According to ML-r²SCAN, a-SiO2 with a Co3Be overlayer (remark: a learned potential made the glass; this method failed a lab check) has a gate electrode EWF of 4.18 eV. According to ML-r²SCAN, a-ZrO2 with a Ru3Pt overlayer, with 2 O/nm² at the interface (remark: a learned potential made the glass; this method failed a lab check) has a gate electrode EWF of 4.86 eV. At the ML-r²SCAN level, a-HfSiO4 with a PtPb overlayer (remark: a learned potential made the glass; this method failed a lab check) shows a gate electrode EWF of 4.34 eV. According to ML-r²SCAN, a-Al2O3 with a NbSn overlayer, with 7 O/nm² at the interface (remark: a learned potential made the glass; this method failed a lab check) has a gate electrode EWF of 4.94 eV. At the ML-r²SCAN level, a-ZrO2 with a Hf3Mo overlayer, with 2 O/nm² at the interface (remark: a learned potential made the glass; this method failed a lab check) shows a gate electrode EWF of 3.63 eV. At the ML-r²SCAN level, a-HfO2 with a crystalline Lu3TiC4 overlayer, with 2 O/nm² at the interface (remark: a learned potential made the glass; this method failed a lab check) shows a gate electrode EWF of 3.40 eV. At the ML-r²SCAN level, BiTi on amorphous Al2O3 (remark: a learned potential made the glass; this method failed a lab check) shows a gate electrode EWF of 4.11 eV. According to ML-r²SCAN, a-ZrO2 with a crystalline Mg3NiC4 overlayer (remark: a learned potential made the glass; this method failed a lab check) has a gate electrode EWF of 3.64 eV. At the ML-r²SCAN level, a-HfO2 with a crystalline Hf3YC4 overlayer, with 7 O/nm² at the interface (remark: a learned potential made the glass; this method failed a lab check) shows a gate electrode EWF of 3.79 eV. At the ML-r²SCAN level, ZnCo on amorphous ZrO2 (remark: a learned potential made the glass; this method failed a lab check) shows a gate electrode EWF of 3.86 eV. At the ML-r²SCAN level, a-ZrO2 with a crystalline MoZrN2 overlayer, with 7 O/nm² at the interface (remark: a learned potential made the glass; this method failed a lab check) shows a gate electrode EWF of 4.76 eV. According to ML-r²SCAN, VLa on amorphous HfO2 (remark: a learned potential made the glass; this method failed a lab check) has a gate electrode EWF of 3.29 eV. According to ML-r²SCAN, crystalline Ir3TaN4 on amorphous Al2O3 with 2 O/nm² between them (remark: a learned potential made the glass; this method failed a lab check) has a gate electrode EWF of 5.13 eV. According to ML-r²SCAN, a-HfSiO4 with a Ba3Al overlayer, with 4.5 O/nm² at the interface (remark: a learned potential made the glass; this method failed a lab check) has a gate electrode EWF of 3.58 eV. At the ML-r²SCAN level, a-HfO2 with a CdW overlayer (remark: a learned potential made the glass; this method failed a lab check) shows a gate electrode EWF of 3.81 eV. At the ML-r²SCAN level, a-HfO2 with a crystalline Hf3Al overlayer (remark: a learned potential made the glass; this method failed a lab check) shows a gate electrode EWF of 3.56 eV. At the ML-r²SCAN level, AuIr on amorphous ZrO2 (remark: a learned potential made the glass; this method failed a lab check) shows a gate electrode EWF of 4.80 eV. At the ML-r²SCAN level, CuNi on amorphous Al2O3 (remark: a learned potential made the glass; this method failed a lab check) shows a gate electrode EWF of 4.28 eV. According to ML-r²SCAN, a-ZrO2 with a Zn3Cd overlayer, with 4.5 O/nm² at the interface (remark: a learned potential made the glass; this method failed a lab check) has a gate electrode EWF of 4.42 eV. At the ML-r²SCAN level, a-HfO2 with a BaTi overlayer, with 7 O/nm² at the interface (remark: a learned potential made the glass; this method failed a lab check) shows a gate electrode EWF of 3.27 eV. According to ML-r²SCAN, a-HfSiO4 with a crystalline Os overlayer (remark: a learned potential made the glass; this method failed a lab check) has a gate electrode EWF of 4.95 eV. According to ML-r²SCAN, ZrLu on amorphous HfO2 with 4.5 O/nm² between them (remark: a learned potential made the glass; this method failed a lab check) has a gate electrode EWF of 3.38 eV. At the ML-r²SCAN level, IrPt on amorphous HfSiO4 (remark: a learned potential made the glass; this method failed a lab check) shows a gate electrode EWF of 5.38 eV. At the ML-r²SCAN level, a-Al2O3 with a FePd overlayer (remark: a learned potential made the glass; this method failed a lab check) shows a gate electrode EWF of 4.79 eV.